| formula | space group | functional | enthalpy of formation [eV atom⁻¹] |
|---|---|---|---|
| La2AlSn | Amm2 | ML-r²SCAN | -0.71 |
| Ta2VSe4 | P21/m | ML-r²SCAN | -0.91 |
| Ag2BiZn2V2O8(AsO4) | Cc | ML-r²SCAN+U | -1.67 |
| Y4ZrPd5 | P4/mmm | ML-r²SCAN | -0.81 |
| LaRhCuIr3 | P-6m2 | ML-r²SCAN | -0.41 |
| In3NTe3 | Pmm2 | ML-r²SCAN | -0.28 |
| Tl3USn2Se6 | C2/m | ML-r²SCAN+rVV10 | -0.74 |
| K2BeSnTe4 | I-42m | ML-r²SCAN | -0.74 |
| TaIBr4 | P-1 | ML-r²SCAN+D4 | -0.95 |
| Cs3Y3Zn3Te8SO3 | C2221 | ML-r²SCAN+rVV10 | -1.59 |
| V2GeSiTe2 | P-4m2 | ML-r²SCAN+rVV10 | -0.34 |
| Gd3NbO7 | Pc | ML-r²SCAN | -3.55 |